# Output of a DFT surrogate

Within ML-HSE06, nitrogen substituting for tellurium (N_{Te}) in GaSbTe [#55] (remark: further charges may be stable) is found to have an acceptor level (0/1−) above Ev of 0.09 eV.
Within ML-DD-RSH-CAM, Ni vacancy in NiPtS2Br2 [R-3m] (remark: further charges may be stable) is found to have an acceptor level (0/1−) above Ev of 0.97 eV.
Niobium substituting for titanium (Nb_{Ti}) in CaY2TiO6 [#146] was studied in ML-r²SCAN with HSE06 band edges (remark: further charges may be stable), where its acceptor level (0/1−) above Ev equals 4.84 eV.
Within ML-PBE0, vanadium substituting for rhodium in corundum-type Rh2O3 (remark: further charges may be stable) is found to have an acceptor level (0/1−) above Ev of 1.98 eV.
Within ML-r²SCAN with HSE06 band edges, magnesium substituting for aluminum (Mg_{Al}) in Cu2AlBSe4 [#82] (remark: further charges may be stable) is found to have an acceptor level (0/1−) above Ev of 0.07 eV.
Within ML-r²SCAN with HSE06 band edges, barium substituting for hydrogen (Ba_{H}) in (NH4)2H2P2O6 [#56] (remark: further charges may be stable) is found to have an acceptor level (0/1−) above Ev of 5.27 eV.
Within ML-r²SCAN+rVV10 with HSE06 band edges, magnesium substituting for thulium (Mg_{Tm}) in CsTmS2 [#166] (remark: further charges may be stable; 4f levels left out) is found to have an acceptor level (0/1−) above Ev of 0.58 eV.
Within ML-HSE06, lithium substituting for strontium (Li_{Sr}) in NZP-type SrZr4(PO4)6 (remark: further charges may be stable) is found to have an acceptor level (0/1−) above Ev of 0.69 eV.